Crystal & Method & Remark & Work of separation [J/m²] \\
\hline
L12 NbRh3 (111) covered by fcc Al (111) & ML-r²SCAN+rVV10 & this method failed a lab check & 4.8 \\
rhombohedral Ca2Pt3O8 (0001) covered by MAX-phase Ti2GaN (0001), fit 2 & ML-r²SCAN+rVV10 & this method failed a lab check & 6.1 \\
cubic SrO (100) covered by orthorhombic NiGe (001) & ML-r²SCAN+rVV10 & this method failed a lab check & 1.0 \\
trigonal Sm2O2Se (01-11) covered by monoclinic TaSe3 (001), fit 2 & ML-r²SCAN+rVV10 & this method failed a lab check & 0.4 \\
Pnnm CaCl2(010) on F-43m ZnTe(110) & ML-r²SCAN+rVV10 & this method failed a lab check & 0.3 \\
tetragonal ZnF2 (110) covered by rock-salt LiI (110) & ML-r²SCAN+rVV10 & this method failed a lab check & 0.6 \\
Fm-3m SrSe(100) on Fm-3m CaO(100) & ML-r²SCAN+rVV10 & this method failed a lab check & 0.5 \\
cubic AlP (100) covered by cubic Li2S (110) & ML-r²SCAN+rVV10 & this method failed a lab check & 1.1 \\
rock-salt KF (100) covered by hexagonal MoS2 (0001), fit 2 & ML-r²SCAN+rVV10 & this method failed a lab check & 0.2 \\
tetragonal InGaAs2 (100) [zincblende (110)] covered by cubic ZnS (110) & ML-r²SCAN+rVV10 & this method failed a lab check & 0.7 \\
cubic GaP (110) covered by cubic CaSe (100) & ML-r²SCAN+rVV10 & this method failed a lab check & 0.3 \\
tetragonal SrMoO4 (001) covered by rutile IrO2 (100) & ML-r²SCAN+rVV10 & this method failed a lab check & 1.4 \\
P-6m2 MoP(0001) on F-43m CdS(110) & ML-r²SCAN+rVV10 & this method failed a lab check & 2.5 \\
tetragonal Ga2Te5 (100) covered by cubic RbBr (100) & ML-r²SCAN+rVV10 & this method failed a lab check & 0.2 \\
P3121 Te(10-10) on P3221 SiO2(01-11) & ML-r²SCAN+rVV10 & this method failed a lab check & 0.4 \\
trigonal Pr2O2S (0001) covered by rhombohedral CaCN2 (01-12) & ML-r²SCAN+rVV10 & this method failed a lab check & 0.9 \\